Estimates, from a fitted model

compound | ML-estimated bulk modulus [GPa]
Cd1 Se4 Sm2: 61
Ca0.5Lu0.5B12: 200
Ta0.82W0.18: 210
Gd1 Si4: 90
C2 Na2 Ni1 O6: 67
ZnSe0.75Te0.25: 62
Tb2Ge4As6C: 60
Au1 Cu1 Fe1 [Fm-3m]: 140